In0.0625Al0.9375As/In0.6875Al0.3125As on GaP(001) by ML-HSE06+SOC (remark: this method failed a lab check) => valence-band edge of In0.0625Al0.9375As above that of In0.6875Al0.3125As -0.55 eV
AlSb0.25P0.75/Ga0.625Al0.375P grown on AlAs0.1875P0.8125(001) by ML-HSE06+SOC (remark: this method failed a lab check) => valence-band edge of AlP0.75Sb0.25 above that of Al0.375Ga0.625P 0.53 eV
Zn0.375Cd0.625Se/AlAs0.375P0.625 on GaAs(001) by ML-HSE06+SOC (remark: this method failed a lab check) => valence-band edge of Zn0.375Cd0.625Se above that of AlAs0.375P0.625 -0.06 eV
In0.1875Al0.8125As0.0625Sb0.9375/InSb0.0625As0.9375 grown on Al0.3125Ga0.6875Sb(001) by ML-HSE06+SOC (remark: this method failed a lab check) => valence-band edge of In0.1875Al0.8125As0.0625Sb0.9375 above that of InAs0.9375Sb0.0625 0.22 eV